Estimated by a model fitted to DFT

- Si (elemental silicon), interstitial Si complexed with a substitutional Fe impurity: estimated HSE06 (remark: shallow levels aren't counted) (2+/0) level relative to the valence band maximum 0.49 eV
- α-aluminium oxide (space group R-3c), Si dopant on an O site complexed with a La dopant on an Al site: estimated HSE06 (remark: shallow levels aren't counted) (-/2-) level relative to the valence band maximum 5.33 eV